Surrogate-model predictions

hexagonal La2O3, C in place of one O atom next to a Si_O substitution
functional: surrogate HSE06
binding energy, neutral complex from neutral partners: 2.89 eV

zinc-blende InP, Ti at a site normally held by In immediately neighbouring an interstitial Be atom
functional: ML-estimated HSE06
binding energy for all-neutral constituents: 0.44 eV

polar orthorhombic hafnium oxide (Pca2_1, #29), complex formed by Ag substituting for Hf and a vanadium interstitial
functional: estimated hybrid DFT (HSE06)
pair binding energy for (Ag_Hf-vanadium_i)^{5-} formed from Ag_Hf^{3-} + vanadium_i^{2-} (positive means attraction): -0.19 eV

wurtzite BeO, F interstitial beside Hf in place of one Be atom
functional: ML-estimated HSE06
binding energy, neutral complex from neutral partners: 6.29 eV

zinc-blende SiGe (F-43m), In_Si-F_i pair, an ordered alloy
functional: ML-HSE06
charge-conserving binding energy for In_Si(-1) + F_i(-1) → In_Si–F_i(-2): -0.22 eV

diamond cubic Si, B substituting for Si directly beside K at a site normally held by Si
functional: surrogate HSE06
remark: shallow levels aren't counted
thermodynamic +2/+1 level above the valence band: 0.04 eV

4H-SiC, nearest-neighbor pair of a sodium atom at an interstitial site and a P_Si substitution
functional: ML-estimated HSE06
binding energy, neutral complex from neutral partners: 0.29 eV

α-quartz SiO2 (P3221), nearest-neighbour pair of substitutional Lu on the Si site and interstitial O
functional: surrogate HSE06
remark: shallow levels aren't counted
+1/0 thermodynamic level (from VBM): 1.39 eV